Machine-learning estimates, not calculations

* Pnma Nb2C(100) on Fd-3m Fe3O4(111): ML-predicted r2SCAN+rVV10 work per unit area to separate the interface into two free surfaces 3.76 J/m2